Cd₂Te₃I₂Br₂ (space group P2₁/m, no. 11) by ML-HSE06 hybrid DFT → predicted band gap 1.59 eV